Estimated by a model fitted to DFT

- rhombohedral Sr2NBr(10-14)/monoclinic YTaO4(010) stack: ML-r²SCAN+rVV10 work of separation 0.65 J m⁻²
- tetragonal TiAl(001)/rhombohedral Ti2O3(0001) stack: ML-r²SCAN+rVV10 work of separation 2.76 J m⁻²
- trigonal HfTe2(0001)/cubic LaPb3(100) stack: ML-r²SCAN+rVV10 work of separation 0.92 J m⁻²
- orthorhombic RuB2(110)/cubic Ca(111) stack: ML-r²SCAN+rVV10 work of separation 2.7 J m⁻²
- orthorhombic IrGe(101)/tetragonal MoO2(001) stack: ML-r²SCAN+rVV10 work of separation 1.5 J m⁻²
- orthorhombic Ru4Si3(001)/orthorhombic NiGe(101) stack: ML-r²SCAN+rVV10 work of separation 3.42 J m⁻²
- tetragonal Pd4S(110)/cubic AlP(100) stack: ML-r²SCAN+rVV10 (remark: this method failed a lab check: work of separation) work of separation 2.85 J m⁻²
- RuAl(110) on Ta-ended Ta2N(0001) (ε-Fe2N structure): ML-r²SCAN+rVV10 (remark: this method has passed no lab check, and failed one on pairs that react) work of separation 5.44 J m⁻²
- hexagonal Be(0001)/hexagonal Hf2S(10-10) stack: ML-r²SCAN+rVV10 work of separation 2.25 J m⁻²
- vacancy-ordered double perovskite Cs2ZrCl6(110)/pyrochlore Gd2Ti2O7(110) stack: ML-r²SCAN+rVV10 work of separation 0.54 J m⁻²
- I4/mmm TaNi2(001) on Fm-3m Rb2Se(110): ML-r²SCAN+rVV10 (remark: this method failed a lab check: work of separation) work of separation 1.04 J m⁻²
- fcc Au(110)/tetragonal Nb5Se4(100) stack: ML-r²SCAN+rVV10 work of separation 1.39 J m⁻²
- fcc Ag(110)/cubic Ba2MgWO6(100) stack: ML-r²SCAN+rVV10 (remark: this method failed a lab check: work of separation) work of separation 0.99 J m⁻²
- hexagonal BN(0001)/cubic BeSe(111)A stack: ML-r²SCAN+rVV10 work of separation 0.38 J m⁻²
- CsCl-type SmRh(100)/bcc V(100) stack: ML-r²SCAN+rVV10 work of separation 5.06 J m⁻²
- trigonal CaMg2As2(0001)/hexagonal BN(0001) stack: ML-r²SCAN+rVV10 work of separation 0.35 J m⁻²
- hexagonal Sm(0001)/chalcopyrite AgGaTe2(103) stack: ML-r²SCAN+rVV10 (remark: this method failed a lab check: work of separation) work of separation 1.88 J m⁻²
- Re(0001) deposited on CaTiO3(100) (orthorhombic perovskite type): ML-r²SCAN+rVV10 (remark: this method failed a lab check: a work of adhesion's change between two substrates) work of separation 1.49 J m⁻²
- F-43m ScPtSb(110) on F-43m YNiSb(110): ML-r²SCAN+rVV10 work of separation 3.17 J m⁻²
- tetragonal Si3Ge(112) [diamond structure (110)]/perovskite LaRhO3(100) stack: ML-r²SCAN+rVV10 work of separation 3.34 J m⁻²
- perovskite LaRhO3(001)/antifluorite K2Te(110) stack: ML-r²SCAN+rVV10 work of separation 0.92 J m⁻²
- hexagonal WC(10-10)/orthorhombic CoB(001) stack: ML-r²SCAN+rVV10 work of separation 4.46 J m⁻²
- Pnma PtGe(101) on Pm-3m VTc(111): ML-r²SCAN+rVV10 work of separation 4.38 J m⁻²
- tetragonal Sn(110)/TaN(11-20) (P-62m) stack: ML-r²SCAN+rVV10 work of separation 1.2 J m⁻²